Machine-learning estimates for materials that may not exist:

Q: What does ML-r²SCAN give for RuCo3Si4 [R3, no. 146]?
A: The volume-normalized absorption cross section of a small nanosphere in water (700–1350 nm) is 3.9 μm²/μm³.

Q: What does ML-r²SCAN give for Sn3Au4Te [Pm, no. 6]?
A: The volume-normalized absorption cross section of a small nanosphere in water (700–1350 nm) is 2.8 μm²/μm³.